Estimates, from a fitted model

# ML-estimated incompressibility [gigapascals]; ML-estimated Debye characteristic temperature [kelvins]; ML-estimated highest optical mode frequency [cm⁻¹]; ML-estimated linear thermal expansion coefficient [ppm/K]
SrCo$_{7}$O$_{12}$: 203, 576, 680, 9.4
KHf$_{2}$Cr$_{2}$F$_{15}$: 44.4, 333, 700, 12.2
Zr$_{2}$N$_{2}$GaTe: 89, 319, 600, 10.4
Cr$_{2}$C (dichromium carbide) (Pbcn): 240, 664, 680, 10.0
TeCl$_{2}$ (tellurium(II) chloride): 14.9, 148, 310, 29.1
FeSBr: 21.6, 208, 430, 20.6
TlFe0.95Al0.05F3: 68, 273, 460, 17.8
EuFe$_{2}$Pt$_{9}$: 215, 243, 230, 9.3
SrHfAs2O8: 62, 362, 960, 7.1
Eu$_{2}$SnO$_{5}$: 139, 379, 680, 8.0
NaMn$_{3}$O$_{4}$: 126, 510, 480, 14.3
Al12Se: 73, 425, 340, 18.2
Y2C2O7: 118, 514, 1600, 11.7
Ta2Ni3Br16: 13.1, 134, 290, 27.5
Ni5Si3: 189, 462, 420, 13.1
Ca$_{4}$Br$_{6}$O: 29.3, 206, 370, 27.2
EuFe$_{4}$NiAs$_{4}$: 78, 273, 300, 17.5
Al$_{50}$As$_{2}$: 77, 440, 330, 20.5
PRhO$_{4}$: 85, 485, 1100, 7.5
Fe$_{0.92}$Lu$_{0.08}$Te$_{0.92}$: 34.3, 192, 250, 16.3
MoAl$_{0.258}$N$_{0.602}$: 275, 488, 660, 8.0
CaS$_{0.8}$Mo$_{0.2}$O$_{4}$: 66, 424, 1200, 12.0
Hf$_{3}$O: 162, 267, 430, 8.1
Pmma CaRhSn$_{4}$: 72, 244, 220, 15.9